These calculated values have been blurred a little, so none is exact.

We consider Mg on Hf's site next to Sr on Hf's site in monoclinic HfO2 (P21/c) (remark: Mg_Hf–Sr_Hf(-4) may not be converged), for which the approximate r²SCAN binding energy (positive if they attract) (Mg_Hf(-2) + Sr_Hf(-2) → Mg_Hf–Sr_Hf(-4)) is -0.8 eV.
We report the approximate HSE06 migration barrier (along [0 0 1]) for Ti hopping between interstitial positions in rutile GeO2 (4+ charge state) (remark: In r2SCAN a form with the displaced host atom further from the guest, or the host further rearranged, lies up to 0.3 eV below the lowest compact form) as 0.49 eV.
The short answer is that the approximate HSE06 binding energy (positive if they attract) (Fermi level at mid-gap) for Nb on Sn's site next to Zn on Sn's site in rutile SnO2 (P42/mnm) is about 1.09 eV.
As for tetragonal AlGaAs2(100) [zincblende (110)] on top of cubic GeTe(100), the valence offset (film less substrate) with approximate r²SCAN+rVV10 with HSE06 band edges comes out at about -0.60 eV.
Approximate HSE06 predicts the binding energy (positive if they attract) (between neutral defects) for the Pd_{Si}–H_{i} complex in Si to be about 1.4 eV.
Applied to sulfur replacing germanium or silicon at the interface of Si0.5Ge0.5 grown on (001)-oriented germanium (1.55×10¹⁴ atoms/cm²) (remark: the alloy is an ordered stand-in), approximate r²SCAN gives the energy relative to the main interface site (in place of Si, in the second atomic layer of Si0.5Ge0.5) as 0.1 eV.
For Sb for Si in plane 2 (site 4, with 1 Co and 4 Si as neighbours) at a contact of amorphous Co0.50Si0.50 on Si, sample 2, we find the approximate r²SCAN (VASP, relaxed, k points: 4, spin orbit: False) segregation energy from the bulk to be -1.0 eV.
